# Surrogate-model predictions for materials that may not exist

formula & symmetry & method & remark & result \\
\hline
β-Al$_{0.5}$In$_{0.25}$Ga$_{1.25}$O$_{3}$/β-AlIn$_{0.25}$Ga$_{0.75}$O$_{3}$ heterojunction, pseudomorphic on β-Ga$_{2}$O$_{3}$(010) & - & an ML model of a dielectric-dependent hybrid+SOC & this method failed a lab check & valence band offset of the first layer with respect to the second layer 0.18 eV \\
amorphous Pb$_{35}$Ge$_{39}$Te$_{12}$Se$_{14}$ (at.%) & - & ML-r2SCAN & a learned potential made the glass & ε$_{s}$ 31.9 \\
HgNb$_{6}$N$_{8}$ & P$\bar{3}$ & ML-r2SCAN+rVV10 & - & K$_{0}$ 177 GPa \\
Sr$_{4}$Au$_{3}$Zn(1 0 0) slab & Pmm2 & ML-r2SCAN & - & H adsorption energy (r2SCAN) -0.47 eV \\